Approximate values: calculated results with some random noise added.

For R-3m Al₄C₃(0001)/Pn-3m Cu₂O(111), the approximate r²SCAN+rVV10 with HSE06 band edges valence band offset E_v(Al₄C₃) − E_v(Cu₂O) is about 0.48 eV.
The valence band offset E_v(AlN) − E_v(Na₂Se) that approximate r²SCAN+rVV10 with HSE06 band edges assigns to P6₃mc AlN(11-20)/Fm-3m Na₂Se(111) is -0.81 eV.
Note that the approximate r²SCAN+rVV10 with HSE06 band edges valence band offset E_v(AgBr) − E_v(RuP₂) for Fm-3m AgBr(100)/Pnnm RuP₂(101) is about -1.34 eV.
In approximate r²SCAN+rVV10 with HSE06 band edges, the valence band offset E_v(As₂Te₃) − E_v(Sc₂S₃) associated with C2/m As2Te3(201) on Fddd Sc2S3(001) is about 0.42 eV.
Evaluating the valence band offset E_v(Pb₂ZrTiO₆) − E_v(KF) for I4mm Pb₂ZrTiO₆(110) [perovskite (100)]/Fm-3m KF(100) with approximate r²SCAN+rVV10 with HSE06 band edges gives about 5.54 eV.
Estimated valence band offset E_v(Sc₂S₃) − E_v(Gd₂O₃) for Fddd Sc₂S₃(001)/Ia-3 Gd₂O₃(110) (remark: 4f levels left out) (approximate r²SCAN+rVV10 with HSE06 band edges): 0.70 eV.
For P4₂/m La₂Pd₂O₅(100)/Pmc2₁ AlInN₂(110) [wurtzite (10-10)], the valence band offset E_v(La₂Pd₂O₅) − E_v(AlInN₂) expected from approximate r²SCAN+rVV10 with HSE06 band edges is about -0.32 eV.
Evaluating the valence band offset E_v(Ba₂ZrO₄) − E_v(TaRuSb) for I4/mmm Ba₂ZrO₄(001)/F-43m TaRuSb(110) with approximate r²SCAN+rVV10 with HSE06 band edges gives about -4.10 eV.
For Fm-3m K₂O(111)/Fm-3m Rb₂Te(111), the approximate r²SCAN+rVV10 with HSE06 band edges valence band offset E_v(K₂O) − E_v(Rb₂Te) is about 0.4 eV.
Approximate r²SCAN+rVV10 with HSE06 band edges valence band offset E_v(Ba₂ZrS₄) − E_v(ZrO₂) for I4/mmm Ba₂ZrS₄(001)/P4₂/nmc ZrO₂(001): about 2.2 eV.
The approximate r²SCAN+rVV10 with HSE06 band edges number for the valence band offset E_v(Cu₂SnS₃) − E_v(CsS) of Cc Cu₂SnS₃(010)/Immm CsS(101) is about 1.1 eV.
The valence band offset E_v(Si₃N₄) − E_v(HfSe₃) obtained with approximate r²SCAN+rVV10 with HSE06 band edges for P6₃/m Si₃N₄(10-10)/P2₁/m HfSe₃(101) is -1.08 eV.
In the approximate r²SCAN+rVV10 with HSE06 band edges description of I4/mmm SrO₂(001)/Cc Cu₂SiS₃(010), the valence band offset E_v(SrO₂) − E_v(Cu₂SiS₃) is 0.20 eV.
